- CsLi2Ge3BS6 (P1): ML-HSE06 predicted minimum direct band gap 2.66 eV
- In2BrCl3 (C2/m): ML-r2SCAN+U+rVV10 predicted minimum direct band gap 2.91 eV
- LiMg2AlTe4 (P-1): ML-HSE06 predicted minimum direct band gap 3.23 eV
- Li2BaCaSb2 (P-3m1): ML-r2SCAN+rVV10 predicted minimum direct band gap 1.21 eV
- Rb2In3 (I4/mmm): ML-HSE06 predicted minimum direct band gap 0.52 eV
- Rb2LiCuF4 (P-1): ML-HSE06 predicted minimum direct band gap 4.47 eV
- W3MoS8 (P-6m2): ML-HSE06 predicted minimum direct band gap 1.75 eV
- Ag3InS3 (Pnna): ML-HSE06 predicted minimum direct band gap 1.32 eV
- BeGeN2 (P212121): ML-HSE06 predicted minimum direct band gap 5.00 eV
- YTiSbO6 (P312): ML-HSE06 predicted minimum direct band gap 4.81 eV
- PaBr2Cl2 (R-3m): ML-HSE06 predicted minimum direct band gap 2.88 eV
- Mg2FeAl3O8 (Imm2): ML-r2SCAN+U predicted minimum direct band gap 2.84 eV
- CaCo2F6 (P-31m): ML-r2SCAN+U predicted minimum direct band gap 3.99 eV
- C15H12ClF2N3O3 (P-1): ML-r2SCAN+rVV10 predicted minimum direct band gap 2.72 eV
- Ca2V2Ni3O9 (I4/mmm): ML-r2SCAN+U predicted minimum direct band gap 1.08 eV
- Na2As4S11 (R-3c): ML-HSE06 predicted minimum direct band gap 2.84 eV
- RbSnVCl6 (P312): ML-r2SCAN+rVV10 predicted minimum direct band gap 0.44 eV
- CaPdCl6 (R-3): ML-r2SCAN predicted minimum direct band gap 1.62 eV
- Ca3TaInCO9 (P21): ML-PBEsol predicted minimum direct band gap 3.72 eV
- TlLu3V4O16 (P21): ML-r2SCAN predicted minimum direct band gap 2.77 eV
- Sr2NbWO6 (P21/c): ML-r2SCAN+U predicted minimum direct band gap 1.25 eV
- SbAs3Se6 (P-1): ML-r2SCAN+rVV10 predicted minimum direct band gap 1.39 eV
- Li3Ta2VO6 (Cmcm): ML-HSE06 predicted minimum direct band gap 2.09 eV
- CaGa2As2 (P2/m): ML-HSE06 predicted minimum direct band gap 0.86 eV